Compound & Symmetry & Functional & Energy of formation [eV per atom] \\
\hline
BiIn$_9$Ni$_2$ & P4/mmm & ML-DFT (r2SCAN) & 0.00 \\
Al$_5$In$_2$Li$_5$ & P$\bar{6}$m2 & ML-r2SCAN+rVV10 & -0.16 \\
Ti$_4$Te$_3$ & Pnnm & ML-DFT (r2SCAN) & -0.68 \\
Hf$_3$NdS$_6$ & I4$_1$/amd & ML-DFT (r2SCAN) & -1.88 \\